Values estimated by a neural network for known or invented materials (not first-principles results).

La₂MgNb₄Ge₄ (No. 25)
functional: ML-DFT-r2SCAN
lowest free-carrier plasma energy: 1.5 eV

Sr₆TeS₄ (No. 63)
functional: ML-r2SCAN+rVV10
lowest free-carrier plasma energy: 0.5 eV